Machine-learning estimates, not calculations

surrogate r2SCAN+rVV10 predicts that RuO2(100) on cubic CdSe(110) (remark: this method failed a lab check: work of separation) has a W_sep of 0.81 J m-2.